compound, space group, theory, formation energy [eV atom⁻¹]
Mn2AsTe, Pna21, ML-r²SCAN, -0.4
In₂Te, No. 69, ML-r²SCAN, -0.2
Sr₄Mn₂NiIr₃O₁₆, No. 15, ML-r²SCAN, -1.9
Nb3As, R-3c, ML-r²SCAN, -0.4
Y₃Pd₄In₄, No. 205, ML-r²SCAN, -0.8
Sr₄BiP₂, No. 122, ML-r²SCAN+rVV10, -1.2
Hf₃Ge₄SbTe, No. 63, ML-r²SCAN, -0.6
Y8Al7Zn2Cr2Ag2O30, Cm, ML-r²SCAN, -3.1
Sr₃La₃YScIr₁₆, No. 6, ML-r²SCAN, -0.6
NiSe₂O₅ (nickel diselenite), No. 60, ML-r²SCAN, -0.9
SrAl₄Se₇, No. 31, ML-HSE, -1.2
TiNbGa₄Ir₆, No. 139, ML-r²SCAN, -0.6